GaN(10-10) with an IrSn2 overlayer
functional: ML-r2SCAN with HSE06 band edges
remark: this method failed a lab check
ΦBn: 1.29 eV

Zr2Se(100) (Pnnm) on an InN(10-10) (P6_3mc) substrate
functional: ML-r2SCAN+rVV10
remark: this method failed a lab check
ideal work of separation: 2.47 J/m²

Tl(0001) on SnO2(110)
functional: ML-r2SCAN+rVV10 with HSE06 band edges
ΦBn: -0.47 eV

amorphous Ge12Sb17Te31Se40
functional: ML-r2SCAN+D3
remark: a learned potential made the glass
estimated band gap Eg excluding band-tail states: 1.26 eV

C15H18N2S2 (P1, no. 1)
functional: ML-r2SCAN+rVV10
electron band mass: 5.3 m_e

C20H16 (P-1, no. 2)
functional: ML-r2SCAN+rVV10
B0: 13.6 GPa

strontium calcium scandium oxide (SrCaSc2O5) (P2_1/m, no. 11)
functional: ML-DFT-r2SCAN
hole effective mass: 1.89 m_e

Au (Fm-3m), dilute V solute
functional: ML-DFT-r2SCAN
ΔH_sol (elemental solute reference): -0.27 eV

SrNi4C (P6/mmm), (10-11) surface
functional: ML-DFT (LDA)
work function: 3.42 eV

ScTe(10-10) (P6_3/mmc) on a CoSi2(110) (Fm-3m) substrate
functional: ML-r2SCAN+rVV10
remark: this method failed a lab check
ideal work of separation: 1.35 J/m²

manganese hafnium aluminum oxide (Mn2HfAl4O12) (P4/nbm, no. 125)
functional: ML-r2SCAN+U and HSE06
low-frequency dielectric constant: 14.5

Sr3TeO6 (C222_1, no. 20)
functional: ML-r2SCANh
remark: without LO-TO splitting
top zone-centre optical mode: 751 cm⁻¹

non-crystalline ZnO–HfO2 (56 mol% ZnO, 44 mol% HfO2)
functional: ML-r2SCAN+rVV10
remark: a learned potential made the glass
dens.: 7.67 g/cm³

non-crystalline Ge18Sb32Se50 (at.%)
functional: ML-r2SCAN+rVV10
remark: a learned potential made the glass
energy of formation from the elements: -0.12 eV atom⁻¹

titanium chromium boride (Ti8CrB18) (R-3m, no. 166)
functional: ML-DFT-r2SCAN
B0: 258 GPa

SrCaTa4O12 (Pc), Ca and Ta on each other's sites, charge: 0
functional: ML-DFT-r2SCAN
swap energy ΔE_swap for two nearby atoms: 3.09 eV

Fddd SrN6(011) on Fddd Sc2Te3(001)
functional: ML-r2SCAN+rVV10
remark: this method failed a lab check
ideal work of separation: 0.51 J/m²

In0.75Ga0.25As0.75Sb0.25/AlAs0.375Sb0.625 heterostructure, (001) orientation, at the in-plane lattice constant of GaSb
functional: ML-HSE06 + SOC
remark: this method failed a lab check
CBM of AlAs0.375Sb0.625 relative to In0.75Ga0.25As0.75Sb0.25: 1.04 eV

intermetallic Ti3IrMoIn3 (P-6, no. 174)
functional: ML-DFT-r2SCAN
plasma frequency: 2.62 eV

lead mercury oxide (PbHg2O2) (R-3m, no. 166), Vac_Pb defect, in the growth that favours it most
functional: ML-r2SCAN with HSE06 band edges
remark: further charges may be stable
energy of defect formation with the Fermi level at the gap centre: 1.97 eV

magnesium indium chromium oxide (MgInCrO4) (Imma, no. 74)
functional: ML-DFT-HSE06
electronic contribution to the dielectric constant: 3.75

amorphous As21Si9Ga6Te56Se8
functional: an ML model of a learned potential
dens.: 4.97 g/cm³

SiSn3Sb8Pb2S21 (P-1, no. 2)
functional: ML-r2SCAN+rVV10, averaged at 300 K
direction-averaged hole mass: 1.67 m_e

hafnium chromium carbide (Hf15CrC13) (P-42m, no. 111)
functional: ML-DFT-PBEsol
B0: 218 GPa

non-crystalline In2O3–SiO2–Al2O3 (27.4 mol% In2O3, 51.9 mol% SiO2, 20.7 mol% Al2O3)
functional: ML-DFT-r2SCAN
remark: a learned potential made the glass
zero-frequency dielectric constant: 9.1

Sn5VTaSb3Te8 (F-43m, no. 216)
functional: ML-r2SCAN+rVV10
plasma frequency: 0.94 eV

Mo3Si2 (P4/mbm)
functional: ML-DFT-r2SCAN
B0: 245 GPa

intermetallic Pd4AuHg3 (P4/mmm, no. 123)
functional: ML-DFT-r2SCAN
estimated energy band gap: 0.00 eV

Mn2ZnAu3Br12 (P-1)
functional: ML-DFT-HSE06
estimated energy band gap: 0.26 eV

SiHfGe (Pnma), (001) surface
functional: an ML model of the study of adsorption in HSE06 (starting from r2SCAN's structures)
H adsorption energy (HSE06): -0.17 eV

non-crystalline Sc80N20 (density 2.123 g/cm³)
functional: ML-r2SCAN+rVV10
remark: a learned potential made the glass
energy of formation from the elements: -0.69 eV atom⁻¹

Be3WN4 (Pnma)
functional: ML-DFT-r2SCAN
electron band mass: 1.36 m_e